Machine-learning estimates, not calculations

According to estimated r2SCAN+rVV10, I4/mcm Co2B(110) on Pnma TiB(001) has an ideal work of separation (W_sep) of 4.5 J m-2.
At the estimated r2SCAN+rVV10 level, a Cu3Au(100)/GaP(100) stack (remark: this method failed a lab check: work of separation) shows an ideal work of separation (W_sep) of 2.68 J m-2.
At the estimated r2SCAN+rVV10 level, a NiGe(011)/fcc Co(110) stack shows an ideal work of separation (W_sep) of 3.26 J m-2.
According to estimated r2SCAN+rVV10, a MgCl2(0001)/TbVO4(100) stack has an ideal work of separation (W_sep) of 0.31 J m-2.
According to estimated r2SCAN+rVV10, a Pb(100)/Ni3Ge(111) stack has an ideal work of separation (W_sep) of 1.95 J m-2.
According to estimated r2SCAN+rVV10, a MnBi(10-10)/Fe3Al2Si4(010) stack has an ideal work of separation (W_sep) of 1.66 J m-2.
At the estimated r2SCAN+rVV10 level, a Mg2GeO4(110)/BeTe(110) stack shows an ideal work of separation (W_sep) of 2.13 J m-2.
According to estimated r2SCAN+rVV10, an YAg(100)/SnF4(001) stack (remark: this method failed a lab check: work of separation) has an ideal work of separation (W_sep) of 5.16 J m-2.
According to estimated r2SCAN+rVV10, P63/mmc Zr2InN(0001) on P-3m1 Ag2F(01-11) has an ideal work of separation (W_sep) of 3.66 J m-2.
At the estimated r2SCAN+rVV10 level, a NiGe(001)/Li(110) stack shows an ideal work of separation (W_sep) of 2.38 J m-2.
At the estimated r2SCAN+rVV10 level, a Nb3Se4(10-10)/Tl2PtCl6(100) stack (remark: this method failed a lab check: work of separation) shows an ideal work of separation (W_sep) of 0.89 J m-2.
At the estimated r2SCAN+rVV10 level, an ErSb(100)/rhombohedral Ga2O3(0001) stack (remark: this method failed a lab check: work of separation) shows an ideal work of separation (W_sep) of 1.41 J m-2.
At the estimated r2SCAN+rVV10 level, Sr(001) bonded to SnO2(100) (remark: this method failed a lab check: a work of adhesion's change between two substrates) shows a separation work of 2.29 J m-2.
At the estimated r2SCAN+rVV10 level, F-43m ScPdSb(100) on Pm-3m SrTiO3(100) shows an ideal work of separation (W_sep) of 1.22 J m-2.
According to estimated r2SCAN+rVV10, a Ru7B3(0001)/Nb3Sn(111) stack has an ideal work of separation (W_sep) of 5.7 J m-2.
According to estimated r2SCAN+rVV10, a LaNi2(100)/Cs2SnCl6(100) stack (remark: this method failed a lab check: work of separation) has an ideal work of separation (W_sep) of 1.9 J m-2.